Estimates for ideal, clean interfaces

- Fm-3m HfC(100) on Pm-3m HfRu(110): estimated r2SCAN+rVV10 ideal work of separation (W_sep) 3.1 J m⁻²
- P63/mmc V2AlC(0001) on F-43m CdSe(111)A: estimated r2SCAN+rVV10 (remark: this method failed a lab check: work of separation) ideal work of separation (W_sep) 2.5 J m⁻²
- Pm-3m BaNbO3(110) on P4/nmm PbBrF(001): estimated r2SCAN+rVV10 (remark: this method failed a lab check: work of separation) ideal work of separation (W_sep) 0.5 J m⁻²
- Fm-3m Pd(100) on top of Pna2_1 BiInO3(110): estimated r2SCAN+rVV10 (remark: this method failed a lab check: work of separation) ideal work of separation (W_sep) 1.1 J m⁻²
- Cmmm Ta5B6(010) on R-3m Ba3Nb2O8(0001): estimated r2SCAN+rVV10 (remark: this method failed a lab check: work of separation) ideal work of separation (W_sep) 0.5 J m⁻²
- R-3m PtTe(0001) on top of Fd-3m Ti2C(111): estimated r2SCAN+rVV10 ideal work of separation (W_sep) 2.8 J m⁻²
- C2/m Ti8Se3(001) on top of Pnma NiSi(011): estimated r2SCAN+rVV10 ideal work of separation (W_sep) 2.9 J m⁻²
- Fm-3m Au(111) on top of I4_1/amd Sn(110): estimated r2SCAN+rVV10 ideal work of separation (W_sep) 1.8 J m⁻²
- Pm-3m YbIn(111) on top of R32 Ni3S2(21-31): estimated r2SCAN+rVV10 ideal work of separation (W_sep) 2 J m⁻²
- Fm-3m CaSe(100) on top of I-43m Li3NbO4(100): estimated r2SCAN+rVV10 ideal work of separation (W_sep) 0.5 J m⁻²
- R-3c CaCO3(0001) on top of P3_121 GaAsO4(0001): estimated r2SCAN+rVV10 ideal work of separation (W_sep) 1.5 J m⁻²
- P6/mmm SrPd5(11-21) on top of Pnma BaI2(001): estimated r2SCAN+rVV10 (remark: this method failed a lab check: work of separation) ideal work of separation (W_sep) 0.9 J m⁻²